Formula; Space group; Case; Theory; Remark; Result
Pu3Hg4Os2; P63/mmc; -; ML-r²SCAN; -; plasma frequency 1.94 eV
amorphous Hf57Si27Ti16 oxide; -; -; ML-r2SCAN with HSE06's shift; "a learned potential made the glass; this method failed a lab check"; predicted Tauc gap 4.39 eV
Na2Mn(PO4)F; P21/c; -; ML-r2SCAN+U; -; hole mass 14.0 m_e
BaNiO2; Pnma; -; ML-HSE06; -; electronic permittivity 4.09
HgSeS3; P21/c; -; ML-r²SCAN; -; bulk modulus 15.8 GPa
PtSe2 monolayer contacted by As(01-12); -; -; ML-r2SCAN+rVV10 with HSE06 band edges; this method failed a lab check; electron barrier 0.56 eV
GaAsP (P fraction 0.4375)–InAlAs (In fraction 0.1875) heterointerface, strained to Al0.25Ga0.75P (001); -; -; ML-HSE06+SOC; this method failed a lab check; hole barrier from the first layer into the second 0.12 eV
amorphous Zn56Al44 oxide; -; -; ML-r²SCAN; a learned potential made the glass; static dielectric constant 10.3
BaCu3O4; Cmmm; -; ML-r2SCAN+U+rVV10; -; formation energy -1.36 eV/atom
HfAgSn2; C2; -; ML-r²SCAN; -; bulk modulus 97 GPa
AcReO4F2; P1; -; ML-r²SCAN; -; formation energy -2.90 eV/atom
amorphous Nb34Mg25Al25Hf16 oxide; -; -; ML-r2SCAN+rVV10; a learned potential made the glass; Young's modulus 116 GPa
LaTaO4; C2/c; native lanthanum interstitial; ML-r2SCAN with HSE06 band edges; further charges may be stable; transition level above valence band (+1/0) 4.63 eV
amorphous Si51Al37Ta12 oxynitride with 40% N; -; -; ML-r²SCAN; a learned potential made the glass; formation energy -2.16 eV/atom
amorphous Si50La28Al22 oxynitride with 20% N; -; -; ML-r²SCAN; a learned potential made the glass; predicted gap with tail states 3.43 eV
(Y2O3)0.227(SiO2)0.442(TiO2)0.331 glass; -; -; an ML model of a learned potential; -; density 3.94 g/cm³